Task: estimate the ML model of the study of a defect (r²SCAN+rVV10, against HSE06's band edges, with one trapped carrier's self-interaction removed) result for cobalt incorporated on the antimony sublattice in monoclinic CsSbO2 in C2/c (remark: further charges may be stable).
Answer: defect formation energy (DFE) with EF at the center of the band gap, under defect-favoring growth conditions 1.1 eV

Task: estimate the ML-r²SCAN with HSE06 band edges result for the sulfur self-interstitial in orthorhombic CaSr2S3 in Immm (defect formation energy minimized over growth conditions) (remark: further charges may be stable).
Answer: defect formation energy at mid-gap 1.6 eV

Task: estimate the ML model of the study of a defect (r²SCAN, against HSE06's band edges, with one trapped carrier's self-interaction removed) result for phosphorus incorporated on the silicon sublattice in tetragonal zinc silicate (Zn2SiO4) in I-42d (remark: further charges may be stable).
Answer: defect formation energy (DFE) with EF at the center of the band gap, under defect-favoring growth conditions -1.0 eV

Task: estimate the ML-r²SCAN with HSE06 band edges result for V on Ti's site in Ba4Ti3O10 in Fmm2 (in the growth that favours it most) (remark: further charges may be stable).
Answer: defect formation energy at mid-gap -0.2 eV

Task: estimate the ML-r²SCAN+rVV10 with HSE06 band edges result for phosphorus incorporated on the sulfur sublattice in cubic Hf2ZrS6 in I4132 (defect formation energy minimized over growth conditions) (remark: further charges may be stable).
Answer: defect formation energy at mid-gap 1.7 eV

Task: estimate the ML-r²SCAN with HSE06 band edges result for a silicon vacancy in triclinic Li4Ge3SiO10 in P1 (defect formation energy minimized over growth conditions) (remark: further charges may be stable).
Answer: defect formation energy at mid-gap 6.0 eV

Q: What does an ML model of the study of a defect (r²SCAN, against HSE06's band edges) give for N on S's site in Sc3GaS6 in Iba2 (remark: further charges may be stable)?
A: The defect formation energy (DFE) with EF at the center of the band gap, under defect-favoring growth conditions is 1.6 eV.

Q: What does an ML model of the study of a defect (r²SCAN, against HSE06's band edges) give for germanium incorporated on the nitrogen sublattice in orthorhombic Nd3NS3 in Pnma (remark: further charges may be stable)?
A: The defect formation energy (DFE) with EF at the center of the band gap, under defect-favoring growth conditions is 2.1 eV.

Task: estimate the ML model of the study of a defect (r²SCAN, against HSE06's band edges) result for interstitial Cu in Ti9Fe4Bi8O36 in Pmc21 (remark: further charges may be stable).
Answer: defect formation energy (DFE) with EF at the center of the band gap, under defect-favoring growth conditions 1.3 eV

Q: What does ML-r²SCAN with HSE06 band edges give for O vacancy in LiNO3 in R-3c (in the growth that favours it most) (remark: further charges may be stable)?
A: The defect formation energy at mid-gap is 1.5 eV.

Q: What does ML-r²SCAN with HSE06 band edges give for Ce on Cu's site in Cu2CdSiSe4 in Pmn21 (in the growth that favours it most) (remark: further charges may be stable)?
A: The defect formation energy at mid-gap is 2.5 eV.

Task: estimate the ML model of the study of a defect (r²SCAN, against HSE06's band edges) result for cobalt incorporated on the titanium sublattice in orthorhombic TiSnO4 in Cmmm (remark: further charges may be stable).
Answer: defect formation energy (DFE) with EF at the center of the band gap, under defect-favoring growth conditions 1.2 eV

Q: What does ML-r²SCAN+rVV10 with HSE06 band edges give for fluorine incorporated on the sulfur sublattice in orthorhombic HgCdS2 in Pna21 (defect formation energy minimized over growth conditions) (remark: further charges may be stable)?
A: The defect formation energy at mid-gap is 0.5 eV.

Q: What does ML-r²SCAN with HSE06 band edges give for beryllium incorporated on the zinc sublattice in tetragonal Na2Zn11S12 in P-4m2 (defect formation energy minimized over growth conditions) (remark: further charges may be stable)?
A: The defect formation energy at mid-gap is 0.1 eV.

Task: estimate the ML-r²SCAN with HSE06 band edges result for a hydrogen interstitial in double perovskite Sr2CaMoO6 (defect formation energy minimized over growth conditions) (remark: further charges may be stable).
Answer: defect formation energy at mid-gap -0.4 eV

Q: What does an ML model of the study of a defect (r²SCAN, against HSE06's band edges, with one trapped carrier's self-interaction removed) give for a potassium interstitial in rhombohedral GaAlO3 in R-3 (remark: further charges may be stable)?
A: The defect formation energy (DFE) with EF at the center of the band gap, under defect-favoring growth conditions is 8.4 eV.

Task: estimate the ML model of the study of a defect (r²SCAN, against HSE06's band edges) result for carbon incorporated on the arsenic sublattice in tetragonal CdZnSi2As4 in I-4 (remark: further charges may be stable).
Answer: defect formation energy (DFE) with EF at the center of the band gap, under defect-favoring growth conditions 1.9 eV

Q: What does an ML model of the study of a defect (r²SCAN+rVV10, against HSE06's band edges) give for Fe on Se's site in Bi2W4Se5S3Br3Cl3 in P3 (remark: further charges may be stable)?
A: The defect formation energy (DFE) with EF at the center of the band gap, under defect-favoring growth conditions is 2.3 eV.

Q: What does an ML model of the study of a defect (r²SCAN+rVV10, against HSE06's band edges) give for a nickel interstitial in tetragonal Mg2HgCdSe4 in I-42m (remark: further charges may be stable)?
A: The defect formation energy (DFE) with EF at the center of the band gap, under defect-favoring growth conditions is 1.5 eV.

Q: What does ML-r²SCAN with HSE06 band edges give for an arsenic vacancy in tetragonal CdAl2SiAs4 in I-4 (defect formation energy minimized over growth conditions) (remark: further charges may be stable)?
A: The defect formation energy at mid-gap is 2.6 eV.

Task: estimate the ML-r²SCAN+rVV10 with HSE06 band edges result for Cr on Ga's site in GaPSe4 in P222 (in the growth that favours it most) (remark: further charges may be stable).
Answer: defect formation energy at mid-gap 1.2 eV

Q: What does ML-r²SCAN+rVV10 with HSE06 band edges give for magnesium incorporated on the arsenic sublattice in monoclinic Nd2Sr3As4 in P21/c (defect formation energy minimized over growth conditions) (remark: further charges may be stable)?
A: The defect formation energy at mid-gap is 1.7 eV.

Task: estimate the ML-r²SCAN with HSE06 band edges result for a lanthanum vacancy in orthorhombic La3TiO4Cl5 in Pnma (defect formation energy minimized over growth conditions) (remark: further charges may be stable).
Answer: defect formation energy at mid-gap 2.8 eV

Task: estimate the ML-r²SCAN with HSE06 band edges result for fluorine incorporated on the tellurium sublattice in orthorhombic iron ditelluride (FeTe2) in Pnnm (defect formation energy minimized over growth conditions) (remark: further charges may be stable).
Answer: defect formation energy at mid-gap 2.4 eV